Ba<sub>6</sub>Ga<sub>5</sub>N [R-3c, #167] was studied in ML-r2SCAN, where its predicted E<sub>gap</sub> equals 0.0 eV.
Within ML-r2SCAN+rVV10 with HSE06 band edges, the Fe<sub>Ga</sub> defect in Ag<sub>2</sub>Ga<sub>2</sub>Te<sub>3</sub>Se [C2, #5] (remark: further charges may be stable) is found to have a (0/-) charge transition level above the VBM of 0.6 eV.
Within ML-r2SCAN+U, Co<sub>2</sub>Fe<sub>3</sub>Nb(PSe<sub>4</sub>)<sub>6</sub> [R3, #146] is found to have an electron band mass of 5 mₑ.
Within an ML model of a dielectric-dependent hybrid + SOC, CaSn<sub>0.5</sub>Ge<sub>0.5</sub>O<sub>3</sub>/PbTiO<sub>3</sub>, (001) orientation, at the in-plane lattice constant of KNbO<sub>3</sub> (remark: this method failed a lab check) is found to have a valence-band edge of the first layer above that of the second layer of -1.7 eV.